Machine-learning estimates, not calculations

* Cu(111)/CdZnTe2(100) [zincblende (110)] interface: surrogate r2SCAN+rVV10 (remark: this method failed a lab check: work of separation) work of separation 1.17 J/m²
* ScSb(100)/NdMg2(110) interface: surrogate r2SCAN+rVV10 work of separation 1.45 J/m²
* Au(111)/IrGe4(0001) interface: surrogate r2SCAN+rVV10 work of separation 2.19 J/m²
* HfC(100)/IrO2(110) interface: surrogate r2SCAN+rVV10 work of separation 2.61 J/m²